{"compound": "tetragonal YPtGa6", "space_group": "P4/mmm, #123", "method": "ML-DFT-r2SCAN", "formation energy [eV atom⁻¹]": -0.53}
{"compound": "tetragonal Sn5Te4S", "space_group": "I4/m, #87", "method": "ML-r2SCAN+rVV10", "formation energy [eV atom⁻¹]": -0.29}
{"compound": "monoclinic C12H18Al2Cl6N2", "space_group": "C2/c, #15", "method": "ML-r2SCAN+rVV10", "formation energy [eV atom⁻¹]": -0.46}
{"compound": "monoclinic MnSi2B2", "space_group": "C2, #5", "method": "ML-DFT-r2SCAN", "formation energy [eV atom⁻¹]": -0.03}